Estimates, from a fitted model

For each compound: ML-estimated thermal conductivity [W/(m K)]; ML-estimated highest Raman-active frequency [THz]; ML-estimated Young's modulus [GPa]; ML-estimated atomic volume [Å³]
Al2Cu9GeO10 2.21 23.7 96 11.63
CeKO$_{2}$ 3.00 12.6 111 17.75
Ba2EuSb2 1.30 3.71 45.2 40.6
AgSmS$_{2}$ 0.94 8.37 68 22.3
Na$_{0.96}$Rh$_{0.9}$Ti$_{1.1}$O$_{4}$ 3.03 21.9 163 10.90
Mg$_{5}$LaP$_{3}$ 8.3 10.1 92 21.5
Ge$_{0.8}$Sn$_{0.2}$S 0.96 9.77 47.1 21.7
DyYLi$_{2}$F$_{8}$ 3.95 14.6 93 12.03
CuAl$_{3}$Ge$_{4}$ 26.8 9.93 97 18.22
Li$_{5}$NaTe$_{3}$ 2.52 9.95 41.8 23.9
Sr$_{2}$TbAsMo$_{6}$ 12.9 8.73 123 20.4
CaH$_{4}$SeO$_{6}$ 1.37 74.9 44.3 10.94
NaGa2AgSe4 0.87 8.01 35.5 25.2
PdSi0.96Ge0.04Se3 (C2/m) 4.28 16.1 31.5 23.9
Ga$_{4}$Sr$_{3}$Te$_{3}$Se$_{12}$ 0.73 7.94 43.9 28.1
SrH4SO6 1.04 86.5 38.8 10.72
TlYSe$_{2}$ 1.19 5.29 60 28.5
trigonal Yb$_{0.95}$Eu$_{0.05}$Mg$_{2}$Sb$_{2}$ (P-3m1) 2.53 7.40 67 28.5
Nd2Ge2O7 (P41) 1.93 25.2 147 13.19
TeH2CsF5 (P21) 0.64 52.5 17.1 16.65
Tl$_{9}$Zr$_{2}$As$_{3}$S$_{13}$ 0.412 11.4 32.2 26.0
Zr$_{5}$Si$_{8}$Ni$_{6}$Rh$_{3}$ 14.5 13.5 256 14.18
Cu$_{3}$NbS$_{2.2}$Se$_{1.8}$ 2.87 12.4 65 21.2
Cs2KLaCl6 (Fm-3m) 0.74 7.77 20.8 37.0